These calculated values have been blurred a little, so none is exact

With approximate r²SCAN, we obtain for interstitial Cr (Cr_i) diffusion in Si2N2O (space group Cmc2_1) (orthorhombic, q=+2, unpaired electrons: 4) a ΔE_m ([0 0 1] direction) of 0.67 eV.

Calculations on Sn-vacancy-assisted migration of Sn-site La in SnO2 (space group P4_2/mnm) (rutile, q=-5) with approximate r²SCAN (remark: The guest and the vacancy have formal charges of one sign, so they may repel, and be kept together only by the definition) yield a ΔE_m ([0 0 1] direction) of 3.71 eV.

With approximate HSE06, we obtain for interstitial La (La_i) diffusion in TiO2 (space group I4_1/amd) (anatase, q=+3) a migration barrier in the (0 0 1) plane of 1.44 eV.

Calculations on Al-vacancy-assisted migration of Al-site Sn in Al2O3 (space group C2/m) (θ-phase, q=-2) with approximate HSE06 (remark: The r2SCAN search in the smaller supercell gave a path whose top lies 0.3 eV above this path's highest saddle in that same cell) yield a ΔE_m ([0 1 0] direction) of 2.8 eV.